formula; space group; method; result
KBe2AsH2; Cmcm; ML-r²SCAN+SOC; conduction band spin-splitting energy 0.0 meV
Mg3Cd; P63/mmc; ML-r²SCAN; negative of the ratio of the real to the imaginary part of the permittivity at 633 nm 1.72
C6H4PbNO5P; P21/c, monoclinic; ML-r²SCAN+rVV10; hole eff. mass (c direction) 1.69 m_0
NaTl4Cu4I5F8; C2/c, monoclinic; ML-r²SCAN shifted to the HSE06 gap; refractive index extrapolated to infinite wavelength 2.25
HfFeHg2Pt; Pnma; ML-r²SCAN; absorptive part of the interband relative permittivity at 1 eV 37.0
In4SnS2; Cmcm, orthorhombic; ML-r²SCAN; reflectance (λ = 650 nm) 49.8 %
Al3Si3Ge7Se3S4; P-1, triclinic; ML-r²SCAN and r²SCAN+rVV10; electronic polarizability 59.8 Å³ per formula unit
C16H11N3O2; Pc; ML-r²SCAN; r2SCAN band gap without spin-orbit coupling 1.88 eV
NdSeF; Cc, monoclinic; ML-r²SCAN; phonon contribution to the Helmholtz free energy (T = 200 K) 9.2 meV atom⁻¹
CaBi2Mg5; I4/mmm, tetragonal; ML-r²SCAN; elastic modulus c44 17.0 GPa
Y4Nb2Si6Au3; P63/m, hexagonal; ML-r²SCAN; imaginary relative permittivity (2nk) at 633 nm 20.4
Ag2ZnSnSeS3; Cm, monoclinic; ML-r²SCAN+rVV10; predicted volume deformation potential of the minimum direct band gap -1.51 eV